Estimates from a network trained on simulations for materials that may not exist:

ML-r²SCAN run on Mg₆VAg₃W₂ [I4/mmm, tetragonal] finished: Im(ε) at 633 nm = 24.7
ML-r²SCAN+U run on TlMnRhF₆ [Imma, orthorhombic] finished: m_e*[001] = 4.2 m_e